These calculated values have been blurred a little, so none is exact

approximate HSE06 run on monoclinic hafnium oxide, Hf-site Ca next to O-site N (CaHf–NO) (remark: the host may rearrange around Ca_Hf–N_O(+5); Ca_Hf–N_O(+5) may not be converged; the host may rearrange around Ca_Hf–N_O(+4); Ca_Hf–N_O(+4) may not be converged) finished: (5+/4+) level relative to the valence band maximum = 0.65 eV